Machine-learning estimates, not calculations

[ML-estimated r²SCAN+rVV10] 1T-PtTe2(0001) on rhombohedral Th3N4(0001) (remark: this method failed a lab check: work of separation): ideal work of separation = 0.74 J m-2
[ML-estimated r²SCAN+rVV10] hexagonal Hf5Si3(0001) on orthorhombic LaRh(010): ideal work of separation = 2.31 J m-2
[ML-estimated r²SCAN+rVV10] F-43m ZnSe(100) on Cmcm InVO4(011): ideal work of separation = 1.08 J m-2
[ML-estimated r²SCAN+rVV10] Fm-3m CaS(100) on F-43m ScAuSn(100): ideal work of separation = 0.71 J m-2
[ML-estimated r²SCAN+rVV10] cubic SrHg(110) on tetragonal BaTiO3(100) (remark: this method failed a lab check: work of separation): ideal work of separation = 1.89 J m-2
[ML-estimated r²SCAN+rVV10] P63/mmc Co(10-10) on Pm-3m AuZn(100): ideal work of separation = 3.15 J m-2
[ML-estimated r²SCAN+rVV10] Cmcm Pd3S(111) on P4/mmm NbRu(111): ideal work of separation = 4.3 J m-2
[ML-estimated r²SCAN+rVV10] oP10-CrB4(001) on hexagonal close-packed Lu(0001): ideal work of separation = 4.1 J m-2
[ML-estimated r²SCAN+rVV10] cubic ScAl3(111) on hexagonal Tc(0001): ideal work of separation = 3.98 J m-2
[ML-estimated r²SCAN+rVV10] cubic AuZn(111) on cementite-type Cr3C(010): ideal work of separation = 3.75 J m-2
[ML-estimated r²SCAN+rVV10] P-421c Pd4Se(001) on I4/mmm TiH2(101): ideal work of separation = 2.94 J m-2
[ML-estimated r²SCAN+rVV10] full-Heusler Co2FeAl(110) on cubic ScPd3(110): ideal work of separation = 3.83 J m-2